Surrogate-model predictions

crystal	symmetry	case	method	result
bixbyite In2O3	Ia-3	Sn_In-N_i complex	ML-predicted HSE06	neutral binding energy 0.95 eV
polar orthorhombic HfO2	-	single Be atom replacing Hf next to Sr at a site normally held by Hf	estimated HSE06	reaction energy gain for Be_Hf(0) + Sr_Hf(-2) → Be_Hf–Sr_Hf(-2) 1.69 eV
hexagonal GaN	-	nearest-neighbor pair of a beryllium interstitial and an yttrium atom occupying a gallium site	ML-HSE06	binding energy at E_F = mid-gap 0.37 eV
crystalline InGaZnO4, with Ga and Zn ordered in rows	-	Ti_Ga substitution beside Li in place of one Zn atom	ML-predicted HSE06	binding energy (Fermi level at the conduction band's bottom) 0.5 eV
diamond cubic Si	-	complex of Se substituting for Si and interstitial Cr	estimated HSE06	energy lowering upon pairing, Se_Si(0) + Cr_i(+1) → Se_Si–Cr_i(+1) 0.87 eV
diamond	-	nearest-neighbour pair of an extra Cl atom between lattice sites and an interstitial Ni atom	ML-predicted HSE06	pair binding energy at total charge -2 1.56 eV
Si2N2O	Cmc21	C_O-P_Si pair	estimated HSE06	energy gain upon C_O(0) + P_Si(+1) → C_O–P_Si(+1) 0.68 eV
CaF2	Fm-3m	one Mo atom in place of a host Ca atom adjacent to F occupying one Ca site	ML-HSE06	reaction energy gain for F_Ca(+1) + Mo_Ca(+2) → F_Ca–Mo_Ca(+3) -0.13 eV
wurtzite AlN	P63mc	V_N defect with Se on the N sublattice as its nearest neighbour	ML-predicted HSE06	binding energy (positive if they attract) (Se_N(+1) + v_N(+1) → Se_N–v_N(+2)) -0.11 eV
α-Al2O3	-	Ga replacing an Al atom next to a Re_Al substitution	ML-estimated HSE06	binding energy in the neutral charge state 0.06 eV
rutile TiO2	-	complex of the V_O defect and substitutional C on the O site at nearest-neighbour separation	ML-estimated HSE06	E_B (neutral) 1.63 eV
zinc-blende GaAs	-	1NN complex of the Nb-on-Ga substitution with Te at a site normally held by As	estimated HSE06	pair binding energy at total charge +2 -0.21 eV
bulk 2H-WS2	-	Cl at a S site next to a V_S vacancy	ML-estimated HSE06	binding energy for all-neutral constituents 0.69 eV
litharge-type SnO	-	vacancy of Sn next to interstitial Co	estimated HSE06	E_B (neutral) 3.27 eV
CuAu-I ordered InGaAs2	P-4m2	complex of a Hf atom occupying an In site and an Y_Ga substitution, an ordered alloy	surrogate HSE06	binding energy (positive if they attract) (Fermi level at mid-gap) 0.04 eV
monoclinic ZrO2	P21/c	nearest-neighbor pair of a N interstitial and Mg on the Zr site	surrogate HSE06	binding energy (positive if they attract) (Mg_Zr(-1) + N_i(+2) → Mg_Zr–N_i(+1)) 2.55 eV
zinc-blende ZnS	-	1NN complex of the Be_Zn substitutional defect with the Mg-on-Zn substitution	ML-predicted HSE06	binding energy (positive if they attract) (Be_Zn(0) + Mg_Zn(0) → Be_Zn–Mg_Zn(0)) 0.07 eV
zinc-blende GaSb	F-43m	one H atom in an interstitial position in the first coordination shell of an interstitial Cu atom	estimated HSE06	association energy for Cu_i(+1) + H_i(+1) → Cu_i–H_i(+2) -0.07 eV
SiGe, ordered as zinc blende (the real alloy is random)	-	extra Fe atom between lattice sites with Sn on the Si sublattice as its nearest neighbour	ML-HSE06	energy gain upon Sn_Si(0) + Fe_i(+1) → Sn_Si–Fe_i(+1) 0.05 eV
β-Ga2O3	-	Ag on Ga's site next to interstitial F	ML-HSE06	complex binding energy with E_F at the host's own trapped hole's level 0.5 eV
hafnon, HfSiO4	-	substitutional Ba on the Hf site and substitutional Cd on the Si site side by side	surrogate HSE06	binding energy (positive if they attract) (Ba_Hf(-1) + Cd_Si(-1) → Ba_Hf–Cd_Si(-2)) 0.48 eV
tetragonal SrTiO3	I4/mcm	vacancy of Ti next to interstitial vanadium (V, which isn't a vacancy)	ML-DFT-HSE06	Eb (positive if bound) for V(Ti)⁻⁴ + vanadiumᵢ⁺³ -> (V(Ti)–vanadiumᵢ)⁻¹ 2.26 eV
beta-Si3N4	-	Al atom occupying a Si site paired with Ga in place of one N atom	ML-estimated HSE06	binding energy of the -3 complex -1.3 eV
bulk hexagonal BN	-	substitutional Ag on the B site next to Si on the B sublattice	surrogate HSE06	defect-pair binding energy for Ag_B(-2) + Si_B(+1) → Ag_B–Si_B(-1) 2.22 eV